Surrogate-model predictions

Within ML-DFT (r2SCAN), K migration by the interstitial mechanism in BN (F-43m) (zinc-blende, charge +1) is found to have a migration barrier of 1.85 eV.

Within ML-hybrid DFT (HSE06), Nb on Zr's site next to interstitial H in ZrSiO4 (I41/amd) is found to have an association energy (Fermi level at the valence band maximum, energy cost of separating the pair) of -0.28 eV.

A vacancy of Hf next to interstitial O in HfO2 (Pca21) was studied in ML-estimated hybrid DFT (HSE06), where its association energy (Fermi level at the conduction band minimum, energy cost of separating the pair) equals -0.18 eV.

Within ML-hybrid DFT (HSE06), the hafnium-gallium pair (Hf_Ga–Ga_As) in zinc-blende gallium arsenide (F-43m) (remark: shallow levels aren't counted) is found to have a (1+/0) defect level above the top of the valence band of 0.16 eV.